- Hf4VZr4 in I4/m, #87: ML-r2SCAN+rVV10 bulk modulus 98 GPa
- CuRh2La8 in C2/m, #12: ML-r2SCAN meta-GGA bulk modulus 34.2 GPa
- Ru2La3P2O4 in I4/mmm, #139: ML-r2SCAN meta-GGA bulk modulus 102 GPa
- Si2Se in Cmce, #64: ML-r2SCAN+rVV10 bulk modulus 38.9 GPa
- Hf8Mn2V15Ru10 in Imm2: ML-r2SCAN meta-GGA bulk modulus 193 GPa
- Cu2NdGe2 in I4/mmm, #139: ML-r2SCAN meta-GGA bulk modulus 108 GPa
- GeCa3Mn4O12 in P-1, #2: ML-r2SCAN+U bulk modulus 183 GPa
- ordered YAl1.5Ga1.5N4 in P-43m, #215: ML-r2SCAN meta-GGA bulk modulus 172 GPa
- W5AuBi in P-4m2: ML-r2SCAN meta-GGA bulk modulus 118 GPa
- Y2TeO6 in P321, #150: ML-r2SCAN meta-GGA bulk modulus 137 GPa
- Mg4Ti2(CO3)(OH)12·5H2O in P1: ML-r2SCAN+rVV10 bulk modulus 45.1 GPa
- CrTe4RhS12 in P2, #3: ML-r2SCAN meta-GGA bulk modulus 19.4 GPa
- VAgF6 in R-3, #148: ML-r2SCAN+rVV10 bulk modulus 23.4 GPa
- LiCs2S6O26 in P4/nmm, #129: ML-r2SCAN+rVV10 bulk modulus 17.8 GPa
- Sn16Al9Nb7Y in P-31m, #162: ML-r2SCAN meta-GGA bulk modulus 92 GPa
- Zr5CoSc6 in Cmmm, #65: ML-r2SCAN meta-GGA bulk modulus 72 GPa
- ZnMg3Y5CsSe12 in P1, #1: ML-r2SCAN+rVV10 bulk modulus 40.9 GPa
- Sn5AsS5 in C2/m, #12: ML-r2SCAN meta-GGA bulk modulus 55 GPa
- Na3MoO5 in P4/nmm: ML-r2SCAN meta-GGA bulk modulus 40.7 GPa
- Au3PdAgGa2Zn4Ba7 in C2/m, #12: ML-r2SCAN meta-GGA bulk modulus 31.5 GPa
- PdNi2As in Fm-3m: ML-DFT (PBEsol) bulk modulus 198 GPa
- Rh2Ni13ZnMg3 in I4/mcm, #140: ML-r2SCAN meta-GGA bulk modulus 169 GPa
- Pd3Ni2Zr2 in C2/m, #12: ML-r2SCAN meta-GGA bulk modulus 174 GPa
- PdMn2Cr in Cmcm, #63: ML-r2SCAN meta-GGA bulk modulus 105 GPa
- C9H14N2O7 in P21, #4: ML-r2SCAN meta-GGA bulk modulus 18.2 GPa
- CuRhTi in Pnma, #62: ML-r2SCAN meta-GGA bulk modulus 183 GPa
- CdTiRbAs2 in I-4m2, #119: ML-r2SCAN meta-GGA bulk modulus 31.7 GPa
- ZnBa2Si2O7 in P-421m, #113: ML-r2SCAN meta-GGA bulk modulus 94 GPa
- Cs3RbSn5Te24Pb23 in P-1, #2: ML-r2SCAN+rVV10 bulk modulus 27.5 GPa
- Ag2Cu3Zn2Mn2P5 in R3, #146: ML-r2SCAN+rVV10 bulk modulus 94 GPa
- ScMnSi2Ir in Cm, #8: ML-r2SCAN meta-GGA bulk modulus 144 GPa
- ordered Ba0.5Ca1.5Ni in C2/m, #12: ML-r2SCAN+rVV10 bulk modulus 18.9 GPa